Estimated by a model fitted to DFT

According to ML-estimated HSE06, the Ba_Hf-Sr_Hf pair in monoclinic HfO2 (P21/c) has a pair binding energy (Ba_Hf(0) + Sr_Hf(0) → Ba_Hf–Sr_Hf(0)) of 1.71 eV.
According to ML-predicted HSE06, a Na_i interstitial beside an extra, interstitial C atom in silicon has a binding energy of the pair in charge state 0 of 1.07 eV.
At the ML-estimated HSE06 level, Be on Sn's site next to interstitial Cr in rutile SnO2 shows a binding energy (attraction positive) for Be_Sn(-1) + Cr_i(+3) → Be_Sn–Cr_i(+2) of 3.35 eV.
At the ML-predicted HSE06 level, a complex of substitutional Ti on the Zr site and a single C interstitial at nearest-neighbour separation in HfZrO4 (Pc) (an ordered alloy) shows a pair binding energy at total charge +2 of 1 eV.
According to surrogate HSE06, a B atom occupying a Zr site paired with interstitial K in monoclinic ZrO2 (P21/c) has a binding energy with the Fermi level at the conduction band's bottom of 1.63 eV.
At the estimated HSE06 level, the nearest-neighbour pair of Mo occupying one In site and Te at a site normally held by O in cubic In2O3 shows a charge-neutral pair binding energy of 0.51 eV.
At the ML-predicted HSE06 level, a complex of an interstitial H atom and the Zn_C substitutional defect at nearest-neighbour separation in 4H-SiC shows a binding energy with the Fermi level at the valence band's top of 0.59 eV.
According to ML-predicted HSE06, the nearest-neighbour configuration of the Ta_Ga substitutional defect and an interstitial Co atom in β-Ga2O3 has a charge-conserving binding energy for Ta_Ga(+2) + Co_i(+2) → Ta_Ga–Co_i(+4) of -1.54 eV.
According to ML-estimated HSE06, the B_Al-Be_Al complex in α-Al2O3 has a binding energy (attraction positive) for B_Al(0) + Be_Al(0) → B_Al–Be_Al(0) of 0.67 eV.
At the ML-HSE06 level, the nearest-neighbour configuration of Ga substituting for Si and one Fe atom in an interstitial position in SiGe, ordered as zinc blende (the real alloy is random) shows a binding energy (positive if they attract) (between neutral defects) of 0.92 eV.
According to estimated HSE06, a vacancy of C next to interstitial Co in diamond has a binding energy (attraction positive) for v_C(-2) + Co_i(0) → v_C–Co_i(-2) of 6.84 eV.
According to ML-predicted HSE06, one F atom in place of a host P atom next to a single Se atom replacing P in zinc-blende GaP (F-43m) has a charge-conserving binding energy for F_P(-2) + Se_P(+1) → F_P–Se_P(-1) of 1.22 eV.
According to ML-estimated HSE06, a Ga interstitial beside C in place of one As atom in zinc-blende GaAs (F-43m) has a binding energy of the neutral pair of 2.18 eV.
According to surrogate HSE06, the 1NN complex of Pd substituting for Ge with one Te atom in place of a host Ge atom in diamond-cubic Ge (Fd-3m) has a stabilization energy of the pair in Pd_Ge(-1) + Te_Ge(+2) → Pd_Ge–Te_Ge(+1) of 1.01 eV.
According to ML-HSE06, a nearest-neighbor pair of P on the In site and substitutional B on the In sublattice in cubic InP (F-43m) has a binding energy for all-neutral constituents of 0.22 eV.
According to ML-HSE06, Te at a site normally held by O in the first coordination shell of a vacancy on the O sublattice in cubic Y2O3 (Ia-3) has a defect-pair binding energy for Te_O(0) + v_O(-1) → Te_O–v_O(-1) of 0.94 eV.
At the ML-predicted HSE06 level, a nearest-neighbor pair of a N atom at an interstitial site and C in place of one N atom in 2H-AlN shows a pair binding energy (C_N(-1) + N_i(-1) → C_N–N_i(-2)) of -0.17 eV.
At the surrogate HSE06 level, Si substituting for In beside Fe substituting for In in crystalline InGaZnO4, with Ga and Zn ordered in rows shows a binding energy at E_F = mid-gap of 0.09 eV.
According to ML-HSE06, a complex of the In-on-Ga substitution and one O atom in an interstitial position at nearest-neighbour separation in wurtzite GaN has a binding energy (positive if they attract) (In_Ga(0) + O_i(-2) → In_Ga–O_i(-2)) of 0.16 eV.
At the ML-HSE06 level, the Sn-on-Al substitution and C on the O sublattice side by side in rhombohedral LaAlO3 shows an energy released by the reaction C_O(0) + Sn_Al(+1) → C_O–Sn_Al(+1) of 0.57 eV.
At the ML-estimated HSE06 level, a vacancy of Si next to interstitial K in α-quartz SiO2 shows a binding energy associated with v_Si(-2) + K_i(+1) → v_Si–K_i(-1) of 4.57 eV.
At the estimated HSE06 level, Mg at a Si site next to a N_O substitution in HfSiO4 (I41/amd) shows a binding energy (positive if they attract) (Mg_Si(0) + N_O(+4) → Mg_Si–N_O(+4)) of 4.59 eV.
According to ML-estimated HSE06, the C_Mg-H_i pair in MgO (Fm-3m) has a binding energy (positive if they attract) (C_Mg(0) + H_i(-1) → C_Mg–H_i(-1)) of 3.99 eV.
According to surrogate HSE06, a nearest-neighbor pair of a Mn interstitial and a F_i interstitial in wurtzite ZnO (P63mc) has a stabilization energy of the pair in F_i(0) + Mn_i(+3) → F_i–Mn_i(+3) of 1.51 eV.